# Predictions of a model fitted to DFT for materials that may not exist

* Y3Cu3Zn8 in Immm: ML-DFT-r2SCAN unscreened plasma frequency 3.97 eV
* TcFe2Co in Cmcm: ML-DFT-r2SCAN unscreened plasma frequency 3.08 eV
* Mg3Ag12Au in P4/mmm: ML-DFT-r2SCAN unscreened plasma frequency 7.61 eV
* NiGe3 in R-3m: ML-DFT-r2SCAN unscreened plasma frequency 6.22 eV
* Nb4ZnGeC2 in P-6m2: ML-DFT-r2SCAN unscreened plasma frequency 3.57 eV
* La6Ag5Al in Cmmm: ML-DFT-r2SCAN unscreened plasma frequency 3.08 eV
* Ca14ScZn2Au2 in P-4: ML-DFT-r2SCAN plasma energy ħω_p (r2SCAN) 1.87 eV
* Ca4InAg5 in P-43m: ML-DFT-r2SCAN unscreened plasma frequency 4.66 eV
* BaScPt2Cu in I-4m2: ML-DFT-r2SCAN unscreened plasma frequency 3.46 eV
* Sc2In3 in Fdd2: ML-DFT-r2SCAN unscreened plasma frequency 2.98 eV
* Mg3Rh4Si4 in I-43m: ML-DFT-r2SCAN unscreened plasma frequency 2.63 eV
* YScCo4B4 in P4/mmm: ML-DFT-r2SCAN unscreened plasma frequency 3.82 eV
* SrCaMgGa in F-43m: ML-DFT-r2SCAN unscreened plasma frequency 4.59 eV
* Y4Al7Ni2Pd6Pt in Pbam: ML-DFT-r2SCAN unscreened plasma frequency 3.54 eV
* Sr4YZn in P4/mmm: ML-DFT-r2SCAN unscreened plasma frequency 2.19 eV
* TmPtIn in P-62m: ML-DFT-r2SCAN unscreened plasma frequency 3.96 eV